# Surrogate-model predictions for known or invented materials

At the ML-r2SCAN+rVV10 level, the (110) facet of KNO$_3$ (nitrate of potash) in P4$_3$32 shows an ionization energy of 6.1 eV.
According to ML-r2SCAN+rVV10, the (001) surface of SrCu2O4 in Cmmm has an ionization energy of 3.5 eV.
At the ML-r2SCAN level, the (100) facet of NH$_4$GaSiO$_4$ in Pna2$_1$ shows an ionization energy of 6.7 eV.
According to ML-r2SCAN, the (101) surface of CrHg2IO4 in I4mm has an ionization energy of 5.8 eV.
At the ML-r2SCAN+rVV10 level, the (0001) facet of Rb$_2$In$_2$P$_2$O in P6$_3$/mmc shows an ionization energy of 1.9 eV.
At the ML-r2SCAN level, the (001) facet of Zn$_2$P$_2$S$_6$ (zinc hexathiohypodiphosphate) in C2/m shows an ionization energy of 6.4 eV.
At the ML-r2SCAN level, the (0001) facet of Sr$_4$Cu$_2$Bi$_2$As$_2$Se$_5$ in R$\bar{3}$m shows an ionization energy of 5.0 eV.
At the ML-r2SCAN+rVV10 level, the (100) surface of SrIn2Cl4 in C2/m shows an ionization energy of 5.8 eV.
At the ML-r2SCAN level, the (10-11) surface of Ba2PbSb2O8 in R-3m shows an ionization energy of 5.1 eV.
At the ML-r2SCAN level, the (0001) facet of rubidium platinum selenide RbPt$_2$Se$_3$ in R$\bar{3}$m shows an ionization energy of 3.2 eV.
At the ML-r2SCAN level, the (10$\bar{2}$) facet of rubidium silver fluoride Rb$_2$AgF$_4$ in P2$_1$/c shows an ionization energy of 5.1 eV.
At the ML-r2SCAN level, the (010) facet of copper silver phosphide CuAgP$_4$ in P2$_1$/c shows an ionization energy of 4.7 eV.
According to ML-r2SCAN, the (13$\bar{1}$) facet of Ca$_{12}$Zr$_5$GeO$_{24}$ in P2/m has an ionization energy of 4.8 eV.
At the ML-r2SCAN level, the (111) surface of CaCu3O4 in Cmmm shows an ionization energy of 4.7 eV.
According to ML-r2SCAN+rVV10, the (001) facet of barium calcium phosphide Ba$_2$Ca$_2$P$_3$ in C2/m has an ionization energy of 2.3 eV.
According to ML-r2SCAN, the (0001) facet of Mg$_2$SbBr in R$\bar{3}$m has an ionization energy of 4.5 eV.